Learned estimates of DFT results for materials that may not exist:

Task: estimate the ML-r2SCAN+rVV10 result for the RhTe2/1L-GaTe junction.
Answer: unrelaxed work of separation 0.3 J/m²

Q: What does ML-r2SCAN+rVV10 give for the Nb (100)/1L-PdS2 junction?
A: The unrelaxed work of separation is 7.0 J/m².

Q: What does ML-r2SCAN+rVV10 give for the Ta (111)/1L-WSSe (S side down) junction?
A: The unrelaxed work of separation is 2.2 J/m².

Task: estimate the ML-r2SCAN+rVV10 result for monolayer ZrNCl on Pd(110).
Answer: unrelaxed work of separation 0.7 J/m²